Machine-learning estimates, not calculations

According to ML-r²SCAN+rVV10, Pa-3 PdSb2(111) on P6/mmm MgB2(10-11) has a work of separation of 2.16 J/m².